crystal  symmetry  system  functional  ionization energy [eV]
P2Se3  Pnma  (201) slab, from the bulk band edges  ML-HSE06  5.5
Mn2GeSe4 olivine  -  (010) slab, from the bulk band edges  ML-HSE06  5.7